Machine-learning estimates, not calculations

P4mm BaTiO3(100) deposited on I-42d ZnGeAs2(100); ML-predicted r2SCAN+rVV10; work of separation: 1.03 J/m²
Fm-3m NbC(100) deposited on F-43m DyNiSb(100); ML-predicted r2SCAN+rVV10 (remark: this method failed a lab check: work of separation); work of separation: 2.02 J/m²
Fm-3m Pt(111) deposited on F-43m AlSb(111)A; ML-predicted r2SCAN+rVV10 (remark: this method failed a lab check: work of separation); work of separation: 3.02 J/m²
P63/mmc SrAgP(10-10) deposited on R-3m RbHoS2(10-14); ML-predicted r2SCAN+rVV10; work of separation: 0.7 J/m²